Output of a DFT surrogate for real and hypothetical materials:

| crystal | symmetry | system | method | remark | result |
|---|---|---|---|---|---|
| ZnPdF₆ | #148 | Cu replacing Zn (CuZn), growth conditions giving the lowest defect formation energy | ML-r2SCAN with HSE06 band edges | further charges may be stable | defect formation energy at mid-gap 0.0 eV |
| Ba3CaO4 | Cmmm | interstitial Ca, in the growth that favours it most | ML-r2SCAN with HSE06 band edges | further charges may be stable | defect formation energy at mid-gap 0.1 eV |
| iron(II) sulfite | #148 | Mn replacing Fe (MnFe), growth conditions giving the lowest defect formation energy | ML-r2SCAN with HSE06 band edges | further charges may be stable | defect formation energy at mid-gap 0.7 eV |
| TiGeO4 | Cm | Ni on Ge's site, in the growth that favours it most | ML-r2SCAN with HSE06 band edges | further charges may be stable | defect formation energy at mid-gap 1.1 eV |
| La₃PrSn₄O₁₄ | #166 | Mg replacing La (MgLa) | an ML model of the study of a defect (r2SCAN, against HSE06's band edges, with one trapped carrier's self-interaction removed) | further charges may be stable | E_f(defect) at E_F = (E_V + E_C)/2 for the most favorable chemical potentials 1.2 eV |
| wurtz-kesterite Ag₂CdSnS₄ | - | Sr replacing Ag (SrAg), growth conditions giving the lowest defect formation energy | ML-r2SCAN+rVV10 with HSE06 band edges | further charges may be stable | defect formation energy at mid-gap 0.8 eV |
| cesium cadmium bromide | #58 | vacancy on the Br sublattice (VBr), growth conditions giving the lowest defect formation energy | ML-r2SCAN with HSE06 band edges | further charges may be stable | defect formation energy at mid-gap 0.3 eV |
| Al₂AsP | #115 | antisite As on the P sublattice (AsP), growth conditions giving the lowest defect formation energy | ML-r2SCAN with HSE06 band edges | further charges may be stable | defect formation energy at mid-gap 0.0 eV |
| Sr3AlSb3 | Cmce | La on Sr's site, in the growth that favours it most | ML-r2SCAN+rVV10 with HSE06 band edges | further charges may be stable | defect formation energy at mid-gap 0.3 eV |
| calcium gallate | #14 | N replacing O (NO) | an ML model of the study of a defect (r2SCAN, against HSE06's band edges) | further charges may be stable | E_f(defect) at E_F = (E_V + E_C)/2 for the most favorable chemical potentials 2.4 eV |
| C₉H₁₄N₄NiS₄ | #2 | N self-interstitial (Nᵢ), growth conditions giving the lowest defect formation energy | ML-r2SCAN+rVV10 with HSE06 band edges | further charges may be stable | defect formation energy at mid-gap 2.7 eV |
| In₆Se₇ | #11 | As replacing Se (AsSe), growth conditions giving the lowest defect formation energy | ML-r2SCAN+rVV10 with HSE06 band edges | further charges may be stable | defect formation energy at mid-gap 0.4 eV |
| CdSe | P63mc | Ni on Se's site, in the growth that favours it most | ML-r2SCAN+rVV10 with HSE06 band edges | further charges may be stable | defect formation energy at mid-gap 2.0 eV |
| magnesium sulfide | #225 | F replacing S (FS) | an ML model of the study of a defect (r2SCAN, against HSE06's band edges, with one trapped carrier's self-interaction removed) | further charges may be stable | E_f(defect) at E_F = (E_V + E_C)/2 for the most favorable chemical potentials 0.2 eV |
| LaYTe₃ | #63 | P replacing Te (PTe), growth conditions giving the lowest defect formation energy | ML-r2SCAN+rVV10 with HSE06 band edges | further charges may be stable | defect formation energy at mid-gap 0.8 eV |
| Ga₇AlAs₈ | #216 | Zn replacing Al (ZnAl) | an ML model of the study of a defect (r2SCAN, against HSE06's band edges) | further charges may be stable | E_f(defect) at E_F = (E_V + E_C)/2 for the most favorable chemical potentials -0.2 eV |
| Ba₄Ga₂Te₂Se₅ | #127 | Si replacing Ga (SiGa), growth conditions giving the lowest defect formation energy | ML-r2SCAN+rVV10 with HSE06 band edges | further charges may be stable | defect formation energy at mid-gap 0.5 eV |
| TeO2 | Pbca | interstitial Li, in the growth that favours it most | ML-r2SCAN+rVV10 with HSE06 band edges | further charges may be stable | defect formation energy at mid-gap 0.6 eV |
| Cs₂GeBi₄Sb₆Se₂₁ | #2 | N replacing Se (NSe), growth conditions giving the lowest defect formation energy | ML-r2SCAN+rVV10 with HSE06 band edges | further charges may be stable | defect formation energy at mid-gap 2.7 eV |
| Ca₂LaTaO₆ | #146 | antisite La on the Ta sublattice (LaTa), growth conditions giving the lowest defect formation energy | ML-r2SCAN with HSE06 band edges | further charges may be stable | defect formation energy at mid-gap 0.5 eV |
| Li₂BaPu₂O₇ | #139 | Bi replacing Pu (BiPu), growth conditions giving the lowest defect formation energy | ML-r2SCAN with HSE06 band edges | further charges may be stable | defect formation energy at mid-gap 1.0 eV |
| Ca₅SeS₄ | #12 | Co interstitial (Coᵢ), growth conditions giving the lowest defect formation energy | ML-r2SCAN with HSE06 band edges | further charges may be stable | defect formation energy at mid-gap 2.2 eV |
| Cu₂ZnGeTeS₃ | #8 | Co replacing Cu (CoCu) | an ML model of the study of a defect (r2SCAN, against HSE06's band edges) | further charges may be stable | E_f(defect) at E_F = (E_V + E_C)/2 for the most favorable chemical potentials 0.6 eV |
| La₃Ga₂Se₇ | #143 | antisite Se on the La sublattice (SeLa), growth conditions giving the lowest defect formation energy | ML-r2SCAN+rVV10 with HSE06 band edges | further charges may be stable | defect formation energy at mid-gap 1.4 eV |